Machine-learning estimates for possibly hypothetical materials (not simulated directly)

ML-r²SCAN run on CuTe [Cmcm] finished: reflectance (dip in reflectance) = 21 %
ML-r²SCAN run on LaZn2AlGe [P4/nmm] finished: reflectance (dip in reflectance) = 53 %
ML-r²SCAN run on Sr9YSi6 [C222] finished: reflectance (dip in reflectance) = 39 %
ML-r²SCAN run on Sr3RhIn3Ge2 [Pmmm] finished: reflectance (dip in reflectance) = 45 %
ML-r²SCAN run on Sc2PtRhAu2 [Amm2] finished: reflectance (dip in reflectance) = 47 %
ML-r²SCAN run on Mg30Al2Zn3Ag10Au15 [P4mm] finished: reflectance (dip in reflectance) = 76 %
ML-r²SCAN run on Ti2VIn [Immm] finished: reflectance (dip in reflectance) = 50 %
ML-r²SCAN run on SrPrNi4 [F-43m] finished: reflectance (dip in reflectance) = 49 %
ML-r²SCAN run on Mg3Ir8B6 [Fmmm] finished: reflectance (dip in reflectance) = 42 %
ML-r²SCAN run on SrLaIr2Si2 [P-3m1] finished: reflectance (dip in reflectance) = 43 %
ML-r²SCAN run on BaSrCuZn3 [Fmmm] finished: reflectance (dip in reflectance) = 50 %
ML-r²SCAN run on Mg3AlGaBi5Ir3 [F-43m] finished: reflectance (dip in reflectance) = 41 %
ML-r²SCAN run on MgHfPd6 [P4/mmm] finished: reflectance (dip in reflectance) = 49 %
ML-r²SCAN run on La8Ta3Si12Ag [Fmmm] finished: reflectance (dip in reflectance) = 45 %
ML-r²SCAN run on Ti9Hg9S2O [Pnma] finished: reflectance (dip in reflectance) = 47 %
ML-r²SCAN run on BaRhIn [Pnma] finished: reflectance (dip in reflectance) = 51 %
ML-r²SCAN+rVV10 run on SrIn3Co3CuP5 [P6_3/mmc] finished: reflectance (dip in reflectance) = 41 %
ML-r²SCAN run on Li5Y2Ti4Co4O22 [R-3] finished: reflectance (dip in reflectance) = 19 %
ML-r²SCAN run on La2CoP [Amm2] finished: reflectance (dip in reflectance) = 42 %
ML-r²SCAN run on Ca2In6Si3 [P-62m] finished: reflectance (dip in reflectance) = 58 %
ML-r²SCAN run on SrAl5Co4Rh2Au4 [P4/mmm] finished: reflectance (dip in reflectance) = 48 %
ML-r²SCAN run on HoPd2Ag [Fm-3m] finished: reflectance (dip in reflectance) = 37 %
ML-r²SCAN+rVV10 run on SrHfSb2 [R-3m] finished: reflectance (dip in reflectance) = 30 %
ML-r²SCAN run on CuC6 [P6/mmm] finished: reflectance (dip in reflectance) = 18 %
ML-r²SCAN run on HfZr3 [P6/mmm] finished: reflectance (dip in reflectance) = 58 %
ML-r²SCAN run on InScSe2 [R3m] finished: reflectance (dip in reflectance) = 37 %
ML-r²SCAN run on Sr3Pt2Al7 [Cmmm] finished: reflectance (dip in reflectance) = 48 %
ML-r²SCAN run on Y3HfNi8Sn2Ge3Ru [P-62m] finished: reflectance (dip in reflectance) = 42 %
ML-r²SCAN+rVV10 run on Si4Ag4HgAu [R-3m] finished: reflectance (dip in reflectance) = 47 %
ML-r²SCAN run on SrSc2Ni6 [Immm] finished: reflectance (dip in reflectance) = 51 %
ML-r²SCAN run on Sr4HfMg [P4/mmm] finished: reflectance (dip in reflectance) = 42 %
ML-r²SCAN run on PdTcAl3 [P3m1] finished: reflectance (dip in reflectance) = 40 %